Predictions of a model fitted to DFT (not calculations):

When TiO(SO4) (space group Pna21) (at 300 K) is calculated with ML-r2SCAN, the isotopically pure lattice thermal conductivity is 1.71 W/(m K).
When Ca5Hf8O24Sr3 (space group Pmc21) is calculated with ML-r2SCAN, the mean lattice thermal conductivity with one isotope of each element at 300 K by the Boltzmann equation in r2SCAN is 2.43 W/(m K).
When In8AgAu7Se14S2 (space group Amm2) (at 300 K) is calculated with ML-r2SCAN+rVV10, the isotopically pure lattice thermal conductivity is 0.77 W/(m K).
When Ga3Mg2O8S3Y3 (space group Pm) (T/K = 300) is calculated with ML-r2SCAN, the isotopically pure lattice thermal conductivity is 6.2 W/(m K).
When BaSe2 (space group C2/c) is calculated with ML-r2SCAN+rVV10, the mean lattice thermal conductivity with one isotope of each element at 300 K by the Boltzmann equation in r2SCAN is 1.87 W/(m K).
When Bi4O18Ra3U2W (space group P4/nmm) (T/K = 300) is calculated with ML-r2SCAN, the isotopically pure lattice thermal conductivity is 1.62 W/(m K).
We ran ML-r2SCAN on Ba4O6Si (space group R-3c) and found that its mean lattice thermal conductivity with one isotope of each element at 300 K by the Boltzmann equation in r2SCAN is 1.99 W/(m K).
We ran ML-r2SCAN on MgZr(AlO3)2 (space group R-3) (at 300 K) and found that its isotopically pure lattice thermal conductivity is 8.9 W/(m K).